Machine-learning estimates, not calculations

* 4H-SiC, S–S defect pair (S_C–S_C): surrogate HSE06 binding energy (positive if they attract) (Fermi level at the valence band's top) -1.84 eV
* monoclinic ZrO2, N–S defect pair (N_i–S_O): ML-HSE06 binding energy (positive if they attract) (S_O(+2) + N_i(+3) → S_O–N_i(+5)) 0.42 eV